Neural-network predictions for materials that may not exist

compound & method & remark & work of separation [J/m^2] \\
\hline
bilayer PtSeO & ML-r2SCAN+rVV10 & this method failed a lab check & 0.361 \\